Sc2IrSi [P21/m] was studied in ML-DFT-r2SCAN, where its plasma frequency equals 3.21 eV.
Within ML-DFT-r2SCAN, Pd₃Cu₂Si [Cmmm] is found to have a plasma frequency of 5.41 eV.
Within ML-DFT-r2SCAN, Ir₂MoIn [P4/mmm] is found to have a plasma frequency of 5.96 eV.
Within ML-DFT-r2SCAN, Zr₂Pt [I4/mmm] is found to have a plasma frequency of 4.97 eV.
Cu₂Au₃ [Fdd2] was studied in ML-DFT-r2SCAN, where its plasma frequency equals 6.61 eV.
TaFeCrO₆ [P4₂nm] was studied in ML-DFT-r2SCAN, where its plasma frequency equals 0.35 eV.
Within ML-DFT-r2SCAN, Li6Ti6InSn3 [Immm] is found to have a plasma frequency of 1.57 eV.
Within ML-r2SCAN+U, Sr₂MnRhO₆ [C2/m] is found to have a plasma frequency of 1.79 eV.
Within ML-DFT-r2SCAN, Ti3Ge2 [P31m] is found to have a plasma frequency of 2.12 eV.
TlNiS [P21/c] was studied in ML-DFT-r2SCAN, where its plasma frequency equals 0.63 eV.
Ta₂VRu₅ [Pbam] was studied in ML-DFT-r2SCAN, where its plasma frequency equals 3.46 eV.
CoNiIr₂ [I4̄m2] was studied in ML-DFT-r2SCAN, where its plasma frequency equals 4.70 eV.
Within ML-DFT-r2SCAN, Sr₂Au₆GaSi [R3̄m] is found to have a plasma frequency of 4.57 eV.
BeTi₂Se₄ [C2/m] was studied in ML-DFT-r2SCAN, where its plasma frequency equals 1.43 eV.
La6GeP2S3 [C2/m] was studied in ML-r2SCAN+rVV10, where its plasma frequency equals 3.52 eV.
Within ML-DFT-r2SCAN, Sc₄Pd₃Zn [R3̄m] is found to have a plasma frequency of 5.05 eV.
Within ML-DFT-r2SCAN, Sr₂In₅Cu₄Si₅ [Immm] is found to have a plasma frequency of 4.00 eV.
Within ML-DFT-r2SCAN, YTi₄N₅ [Immm] is found to have a plasma frequency of 5.42 eV.
Within ML-DFT-r2SCAN, La₆In₅Ga₁₂Cu₁₀Pt₃ [C2] is found to have a plasma frequency of 3.38 eV.
TiTa₃B₈ [P6/mmm] was studied in ML-DFT-r2SCAN, where its plasma frequency equals 7.37 eV.
Within ML-DFT-r2SCAN, HfMn₄Pt₁₅ [C2/m] is found to have a plasma frequency of 3.23 eV.
Within ML-DFT-r2SCAN, CaLaCo₄ [R3m] is found to have a plasma frequency of 2.78 eV.
Fe3Rh2 [R-3m] was studied in ML-DFT-r2SCAN, where its plasma frequency equals 5.42 eV.
Within ML-DFT-r2SCAN, CaBaAg5Sb2 [P4/mmm] is found to have a plasma frequency of 3.68 eV.
Ce₂C₂Br [C2/c] was studied in ML-DFT-r2SCAN, where its plasma frequency equals 1.16 eV.
Within ML-DFT-r2SCAN, Hf₄AgZrN₂ [P6̄m2] is found to have a plasma frequency of 3.16 eV.
Within ML-DFT-r2SCAN, BaSr₃Tl₈Pb₁₆ [C2/m] is found to have a plasma frequency of 3.16 eV.
Within ML-DFT-r2SCAN, SnCaCuGa₂ [I4̄m2] is found to have a plasma frequency of 4.76 eV.
MgZr4N3 [R-3m] was studied in ML-r2SCAN, from the Fermi surface, where its mean plasma frequency equals 2.80 eV.
TiMnGa [P4₂/mmc] was studied in ML-DFT-r2SCAN, where its plasma frequency equals 3.38 eV.
LaNi₄Ga₈ [I4/mmm] was studied in ML-DFT-r2SCAN, where its plasma frequency equals 4.23 eV.
La₅Cu₂Zn [I4/mcm] was studied in ML-DFT-r2SCAN, where its plasma frequency equals 2.31 eV.